{"compound": "Al0.375Ga0.625P0.5Sb0.5/AlAs heterojunction grown on GaAs(001)", "method": "ML-HSE06 + SOC", "predicted band gap Eg of Al0.375Ga0.625P0.5Sb0.5 [eV]": 1.27}
{"compound": "InxGa1−xP (x = 0.6875)/Ge heterojunction grown on InP(001)", "method": "ML-HSE06 + SOC", "predicted band gap Eg of In0.6875Ga0.3125P [eV]": 1.35}
{"compound": "CdSe/GaP on CdSe(001)", "method": "ML-HSE06 + SOC", "predicted band gap Eg of CdSe [eV]": 1.37}
{"compound": "InxGa1−xAs (x = 0.3125)/AlAs heterojunction grown on InP(001)", "method": "ML-HSE06 + SOC", "predicted band gap Eg of In0.3125Ga0.6875As [eV]": 0.60}